Machine-learning estimates, not calculations

[ML-r2SCAN+rVV10] P42/nmc HfO2(101) on P-3m1 La2O2S(0001): W_sep = 1.2 J/m2
[ML-r2SCAN+rVV10] Fm-3m K2Te(110) on I-42d CdSnP2(110): W_sep = 0.6 J/m2
[ML-r2SCAN+rVV10] Pbam Ru5Si3(110) on P63/mcm Hf5Ge3(10-10): W_sep = 4.7 J/m2
[ML-r2SCAN+rVV10] NiB(111) [Cmcm]/Cu3Ge(001) [Pmmn] interface: W_sep = 2.4 J/m2
[ML-r2SCAN+rVV10] I4/mmm MoSi2(001) on C2/c MgGeO3(110) (remark: this method failed a lab check: work of separation): W_sep = 1.2 J/m2
[ML-r2SCAN+rVV10] Fm-3m Co2FeAl(110) on I4mm Pb2ZrTiO6(110) [perovskite (100)] (remark: this method failed a lab check: work of separation): W_sep = 1.3 J/m2
[ML-r2SCAN+rVV10] P63/mmc Ta2GaC(0001) on P-31m Ta2N(0001): W_sep = 6.3 J/m2
[ML-r2SCAN+rVV10] Ti6O(10-10) [P-31c]/YB12(111) [Fm-3m] interface: W_sep = 7.3 J/m2